formula, space group, system, method, remark, result
"Sn/MgSe heterostructure, coherently strained to (001)-oriented InP", -, -, ML-HSE06 + SOC, this method failed a lab check, conduction band discontinuity ΔEc (positive if higher in MgSe) 0.4 eV
Sc4Pt5Ag, P4/mmm, -, ML-DFT-r2SCAN, -, B0 151 GPa
monolayer SnSe on Ag(111), -, -, ML-r²SCAN+rVV10, -, work per unit area to rigidly separate the interface 0.9 J/m²
"β-Al0.5In0.25Ga1.25O3/β-AlIn0.25Ga0.75O3 heterostructure, coherently strained to (010)-oriented β-Ga2O3", -, -, an ML model of a dielectric-dependent hybrid + SOC, this method failed a lab check, valence band discontinuity ΔEv (positive if higher in β-Al0.5In0.25Ga1.25O3) 0.2 eV
hexagonal ZrB2 (10-11)/hexagonal BN (0001) contact, -, -, ML-r²SCAN+rVV10 with HSE06 band edges, this method failed a lab check, n-type SBH 2.4 eV
Y2Ga3Sn, Pmm2, -, ML-DFT-r2SCAN, -, heat of formation -0.7 eV/atom
"LaAlO3/CaSn0.25Ti0.75O3 heterostructure, coherently strained to (001)-oriented SrGeO3", -, -, an ML model of a dielectric-dependent hybrid + SOC, this method failed a lab check, valence band discontinuity ΔEv (positive if higher in LaAlO3) 0.1 eV
"LaGaO3/Sr0.5Pb0.5TiO3 heterostructure, coherently strained to (001)-oriented Ba0.5Sr0.5ZrO3", -, -, an ML model of a dielectric-dependent hybrid + SOC, this method failed a lab check, conduction band discontinuity ΔEc (positive if higher in Sr0.5Pb0.5TiO3) -1.7 eV
Y2Cu3Au17Se13, Pnma, Cu-on-Se antisite (Cu_{Se}), ML-DFT-HSE06, further charges may be stable, (0/+) thermodynamic transition level above the valence band edge 0.6 eV
Al2SbP, P-4m2, "Al migration by the interstitial mechanism, path: the easiest", ML-r²SCAN+rVV10 on a learned potential's paths, -, migration barrier 0.7 eV
wurtz-stannite Cu2CdSiSe4 (110) with a rock-salt HoN (100) overlayer, -, -, ML-r²SCAN+rVV10 with HSE06 band edges, 4f levels left out, valence band discontinuity ΔEv (positive if higher in HoN) 0.4 eV
ordered Mg0.25Cd0.75S, P-43m, N at the S position (N_{S}), ML-DFT-HSE06, further charges may be stable, (−/0) thermodynamic transition level above the valence band edge 0.8 eV
magnesium, P63/mmc, isolated Cr solute atom, ML-DFT-r2SCAN, -, heat of solution with respect to the pure elemental solute 0.8 eV
orthorhombic ZrGe2 (010)/ε-GaSe (0001) contact, -, -, ML-r²SCAN+rVV10 with HSE06 band edges, this method failed a lab check, n-type SBH 0.3 eV
Cd3AsS2, Cmc21, (110) surface, ML-DFT-r2SCAN, -, surface energy per unit area 0.3 J/m²
glassy Al16S84, -, -, ML-r²SCAN+rVV10, a learned potential made the glass, Young's modulus 15 GPa
strontium molybdate(IV), P63/mmc, "neutral vacant Mo site (Va_{Mo}), molybdenum chemical potential at its upper limit", ML-DFT-r2SCAN, -, formation energy 2.2 eV
"In0.125Ga0.875As0.8125P0.1875/Ge heterostructure, coherently strained to (001)-oriented GaAs", -, -, ML-HSE06 + SOC, this method failed a lab check, conduction band discontinuity ΔEc (positive if higher in Ge) 0.0 eV
Ac2CuAl4O10, P21/c, -, ML-DFT-r2SCAN, without LO-TO splitting, highest Γ-point phonon frequency 895 cm^-1
Si covered by a-Ca0.9Hf0.1O1.1, -, -, ML-r²SCAN with hybrid band edges, a learned potential made the glass; this method failed a lab check, conduction band discontinuity ΔEc (positive if higher in Ca0.9Hf0.1O1.1) 1.2 eV
YMgZrScPd2, Cmcm, "interchange of one Pd atom and one Mg atom, charge: 0", ML-DFT-r2SCAN, -, energy cost of swapping two nearby atoms 0.8 eV
Sr2MnAlO5, Ima2, "interchange of one Al atom and one Mn atom, charge: 0", ML-r²SCAN+U, -, energy cost of swapping two nearby atoms 1.1 eV
manganese(II) tetrafluoroborate, P-4n2, -, ML-r²SCAN and HSE06, -, static dielectric constant ε0 4.4
Mg3PdGa12, P4/mmm, (112) surface, ML-DFT-r2SCAN, -, surface energy per unit area 0.5 J/m²